Formula; Space group; Theory; Result
tin tantalum oxide (Sn2TaO6); P2/c; ML-r2SCAN+rVV10; crystal binding energy relative to isolated atoms 5.92 eV atom⁻¹
SbAcO3; P4mm; ML-HSE06; predicted direct gap E_g^dir 2.75 eV